Values estimated by a neural network

We ran ML-r2SCAN+rVV10 with HSE06 band edges on the Cu (111)/monolayer MoSe2 junction (remark: this method failed a lab check) and found that its n-type SBH is 0.60 eV.
We ran ML-r2SCAN+rVV10 with HSE06 band edges on the ZrC (100)/monolayer ZrS3 junction (remark: this method failed a lab check) and found that its n-type SBH is 0.02 eV.